ML-r2SCAN meta-GGA gives the C impurity in Pd at T = 650 K a free energy of segregation to grain boundaries of -0.24 eV. ML-r2SCAN meta-GGA gives a (10-10) slab of Er$_{2}$RhAs$_{2}$ (P6$_{3}$/mmc, #194) a work function of 4.12 eV. ML-r²SCAN+rVV10 predicts that bilayer RhOCl (remark: this method failed a lab check) has a work of separation of 0.265 J/m². ML-r²SCAN with hybrid band edges gives InP with an a-Ta$_{0.8}$Al$_{0.2}$O$_{2.3}$ overlayer (remark: a learned potential made the glass; this method failed a lab check) an electron barrier of 2.02 eV. an ML model of a dielectric-dependent hybrid + spin-orbit coupling predicts that the junction between β-Al$_{1.5}$In$_{0.25}$Ga$_{0.25}$O$_{3}$ and β-Lu$_{2}$O$_{3}$ grown on β-Al$_{0.5}$In$_{0.5}$GaO$_{3}$(010) (remark: this method failed a lab check) has a hole barrier from the first layer into the second of -0.68 eV. ML-r²SCAN+D3 gives a-S-Sb-Si (12 at.% Sb and 9 at.% Si, balance S) (remark: a learned potential made the glass) a formation energy of -0.17 eV/atom. ML-r²SCAN+U and HSE06 gives InV2O6 (P-1) a static dielectric constant of 23.4. ML-r²SCAN+U gives neutral V$_{\mathrm{Mg}}$ in CrMgO$_{4}$ (Cmmm, #65) (Mg-rich) a formation energy of 8.31 eV. ML-PBE0 predicts that LiAm(CO$_{3}$)$_{2}$ (Pmn2$_{1}$, #31) has a formation energy of -2.08 eV/atom. ML-r2SCAN meta-GGA predicts that Hf$_{4}$Sn (C2/m, #12) has a formation energy of -0.17 eV/atom. an ML model of the study of adsorption in HSE06 (starting from r²SCAN's structures) gives the (001) surface of Cu2CoO5 (C2/c) an adsorption energy of CO by HSE06 of -1.00 eV. ML-r2SCAN meta-GGA gives Mg$_{5}$Ge$_{2}$N$_{6}$ (C2/c, #15) a static dielectric constant of 14.9. ML-r2SCAN meta-GGA gives CuCr$_{4}$Te$_{2}$O$_{6}$ (C2/m, #12) a bulk modulus of 110 GPa. ML-r²SCAN on a learned potential's paths predicts that O$_{\mathrm{i}}$ migration in Sr$_{3}$SnO (Pm-3m, #221) (ion charge: -2, path: the easiest) has a migration barrier of 0.51 eV. ML-r²SCAN+rVV10 gives the interface between Sc(0001) and TaN-terminated ε-TaN-type TaN(0001) (remark: this method failed a lab check) a work of separation of 5.15 J/m². ML-r²SCAN+rVV10 predicts that Bi(0001) on W2C(101) (ζ-Fe2N structure) (remark: this method failed a lab check) has a work of separation of 1.67 J/m².